ML estimates for known or invented materials:

Crystal, Symmetry, Case, Method, Result
I-42d CdSnP2(100) on Cmc21 SrBi2Ta2O9(100), -, -, ML-r2SCAN+rVV10 with HSE06 band edges, conduction band offset (film relative to the substrate) -0.16 eV
MnO(TeO4), P4/n, at 300 K, ML-r2SCAN+U+rVV10, lattice contribution to the thermal conductivity with 100 nm grains 8.3 W/m-K